Predictions of a model fitted to DFT (not simulated directly):

With ML-DFT-r2SCAN, we obtain for Mg3Ti5Al5RuPt6 in P-4m2, no. 115 an E_form of -0.93 eV atom⁻¹.